Properties predicted by machine learning for materials that may not exist:

ML-r²SCAN run on NaAgAl2S4 in I-4 finished: effective hole mass along the crystallographic c axis = 3.3 mₑ
ML-r2SCAN shifted to the HSE06 gap run on AgZn3InS5 in P21 finished: refractive index at a wavelength of 589 nm = 2.50
ML-r²SCAN run on CoGaSb4 in P2/m finished: elastic stiffness C66 = 43.8 GPa
ML-r²SCAN run on Y5AgAl4 in P4/mmm finished: compressional wave velocity = 4.93 km/s